Machine-learning estimates, not calculations

Within ML-estimated r2SCAN+rVV10, D019 Ti3Al(0001)/MAX-phase V2GaC(0001) is found to have a work of separation W_sep of 5.16 J m⁻².
Within ML-estimated r2SCAN+rVV10, tetragonal Ta4N5(001)/cubic MgAg(100) is found to have a work of separation W_sep of 1.74 J m⁻².
Within ML-estimated r2SCAN+rVV10, cubic CoSi(100)/cubic InAs(100) (remark: this method failed a lab check: work of separation) is found to have a work of separation W_sep of 2.05 J m⁻².
half-Heusler LiAlGe(110)/stannite-type Cu2CdGeTe4(110) was studied in ML-estimated r2SCAN+rVV10, where its work of separation W_sep equals 0.91 J m⁻².